Summary
Cs2InP3Se9
ML-estimated forbidden gap: 2.28 eV